Formula, Functional, Remark, Predicted Tauc gap [eV]
"a-S-As-Se (44 at.% As and 11 at.% Se, balance S)", ML-r2SCAN with HSE06's shift, a learned potential made the glass; this method failed a lab check, 1.84
"a-SiCaON (34.3 at.% Si, 1.4 at.% Ca, 52.7 at.% O and 11.6 at.% N)", ML-r2SCAN with HSE06's shift, a learned potential made the glass; this method failed a lab check, 5.89
a-Hf-Te-Zr-Si-O (cation ratio Hf:Te:Zr:Si = 72:16:8:4), ML-r2SCAN with HSE06's shift, a learned potential made the glass; this method failed a lab check, 4.40
"a-HfSiZrON (22.7 at.% Hf, 12.3 at.% Si, 3.5 at.% Zr, 30.8 at.% O and 30.8 at.% N)", ML-r2SCAN with HSE06's shift, a learned potential made the glass; this method failed a lab check, 3.53